{"formula": "amorphous SiMgTaOx (Si:Mg:Ta = 77:19:4)", "xc": "ML-HSE", "remark": "a learned potential made the glass", "estimated bandgap with tail states [eV]": 5.46}
{"formula": "orthorhombic Ca₅LaMg₆", "sg": "Immm", "xc": "ML-r²SCAN", "incompressibility [GPa]": 27.3}
{"formula": "triclinic P₃Ga₄AlSe₁₂S₈", "sg": "P1", "xc": "ML-TASK", "estimated VBM–CBM gap [eV]": 2.42}
{"formula": "Mo8P5 on ZnS(110)", "xc": "ML-r²SCAN with HSE06 band edges", "remark": "this method failed a lab check", "φBn [eV]": 1.45}
{"formula": "Al₂O₃ covered by crystalline AlTa", "xc": "ML-r²SCAN", "remark": "a learned potential made the glass", "work per unit area to separate the interface without relaxation [J m⁻²]": 2.46}
{"formula": "Al₂O₃ covered by Mo₃Re", "xc": "ML-r²SCAN", "remark": "a learned potential made the glass", "work per unit area to separate the interface without relaxation [J m⁻²]": 2.36}
{"formula": "MgZn3O4", "sg": "Pmn21", "case": "interstitial H, in the growth that favours it most", "xc": "ML-r²SCAN with HSE06 band edges", "remark": "further charges may be stable", "formation energy for EF in the middle of the band gap [eV]": 0.64}
{"formula": "cubic WO", "sg": "Fm3̄m", "xc": "ML-r²SCAN", "orientation-averaged linear expansion coefficient α(300 K) [ppm/°C]": 5.8}
{"formula": "triclinic RbPoO₂(OH)", "sg": "P1̄", "xc": "ML-r²SCAN", "G [GPa]": 11.8}
{"formula": "amorphous Bi₀.₅₈Si₀.₂Ta₀.₁₃Ga₀.₀₉Ox", "xc": "ML-r²SCAN+rVV10", "remark": "a learned potential made the glass", "density (d) [g/cm³]": 7.26}
{"formula": "Fm-3m YP(100) on R3m GeTe(11-20)", "xc": "ML-r²SCAN+rVV10 with HSE06 band edges", "remark": "this method failed a lab check", "φBn [eV]": 0.69}
{"formula": "Tl(0001)/V₂C(110) interface", "xc": "ML-r²SCAN+rVV10", "remark": "this method failed a lab check", "ideal work of separation [J m⁻²]": 2.06}